Approximate values from a learned model for known or invented materials (not first-principles results):

Zr3Sc/a-HfO2; ML-r2SCAN (remark: a learned potential made the glass; this method failed a lab check); effective work function: 3.4 eV
Ca3Pt/a-SiO2; ML-r2SCAN (remark: a learned potential made the glass; this method failed a lab check); effective work function: 3.0 eV
Ta3W/a-HfO2; ML-r2SCAN (remark: a learned potential made the glass; this method failed a lab check); effective work function: 3.8 eV
Mg3W/a-SiO2; ML-r2SCAN (remark: a learned potential made the glass; this method failed a lab check); effective work function: 3.3 eV
crystalline SbTi on amorphous HfO2; ML-r2SCAN (remark: a learned potential made the glass; this method failed a lab check); effective work function: 3.8 eV
MnAu/a-HfO2; ML-r2SCAN (remark: a learned potential made the glass; this method failed a lab check); effective work function: 4.5 eV
Ca3Ir on amorphous HfO2 with 4.5 O/nm² between them; ML-r2SCAN (remark: a learned potential made the glass; this method failed a lab check); effective work function: 3.4 eV
FeIr/a-SiO2; ML-r2SCAN (remark: a learned potential made the glass; this method failed a lab check); effective work function: 4.6 eV